Read every value below as a machine-learned estimate of what the stated method would give, not as a calculation or measurement. Some random noise has been added.

Going by surrogate HSE06, the pair binding energy (energy released on pairing) for neutral pair from neutral constituents for the complex formed by substitutional Pt on the Sc site and substitutional Ag on the Sc site (Pt_Sc–Ag_Sc) in C-type Sc2O3 should be 0.7 eV.
We report the surrogate HSE06 Eb (neutral pair from neutral constituents, isolated defects minus complex) for interstitial Co next to interstitial Cu in rutile SnO2 (P42/mnm) as -0.01 eV.
For reference, the surrogate HSE06 binding energy (positive if they attract) (between neutral defects) for the v_As–S_As complex in B3 aluminum arsenide is 1.04 eV.
The predicted pair binding energy (neutral defects, positive means attraction) for the V(O)-Pd(Si) associate in HfSiO4 (I41/amd), using surrogate HSE06, is about 6.36 eV.
For the $\mathrm{Ti_{i}}$–$\mathrm{Bi_{Se}}$ complex in 2H-WSe$_2$, the binding energy for neutral pair from neutral constituents (positive means attraction) at the surrogate HSE06 level of theory is 1.1 eV.
The surrogate HSE06 data give the binding energy (positive if they attract) (between neutral defects) for a defect pair of Sn replacing In and Ta replacing Ga in CuAu-I ordered As2GaIn (#115, ordered alloy phase) as about 0.4 eV.
For W at an interstitial site neighboring Pd on the Ti site (W(i)–Pd(Ti)) in rutile TiO2, we find the surrogate HSE06 binding energy (positive if they attract) (between neutral defects) to be 4.48 eV.
In surrogate HSE06, the complex binding energy (neutral defects, energy cost of separating the pair) associated with a selenium–vacancy defect pair (SeO–VHf) in ordered Hf0.5Zr0.5O2 (Pc, no. 7, an ordered alloy) is 5.75 eV.
Here the complex binding energy for neutral defects (energy released on pairing) for Nb_Ti-Zn_i in tetragonal SrTiO3 (I4/mcm) is given by surrogate HSE06 as 0.08 eV.
Surrogate HSE06 | a sodium–aluminum defect pair (Naᵢ–Alᵢ) in cubic zinc sulfide | binding energy (positive if they attract) (between neutral defects) | about 1.5 eV
The table lists the surrogate HSE06 association energy for neutral pair from neutral constituents (positive means attraction) for the (Sb_O–Na_i) defect complex in cubic indium(III) oxide as 0.5 eV.
Our surrogate HSE06 estimate of the pairing energy for neutral pair from neutral constituents (energy released on pairing) for the complex formed by the oxygen self-interstitial and phosphorus at the oxygen position in tetragonal germanium dioxide is 2.8 eV.
This section concerns a defect pair in ML WS2 with phosphorus substituting for S next to the hafnium adatom, whose pair binding strength (energy by which the neutral pair lies below its separate neutral constituents) in surrogate HSE06 is 1.6 eV.
Note that the surrogate HSE06 binding energy (positive if they attract) (between neutral defects) for the Si_Zn–Nb_i center in zinc-blende ZnS is 2.8 eV.
According to surrogate HSE06, the pair binding energy (neutral charge states, negative if unbound) for the first-neighbour pair formed by an empty Mo lattice site and the phosphorus-on-S substitution in ML MoS2 equals 1.53 eV.
Result for Br on C's site next to interstitial W in C (Fd-3m), surrogate HSE06 level, binding energy (positive if they attract) (between neutral defects): about 1.9 eV.
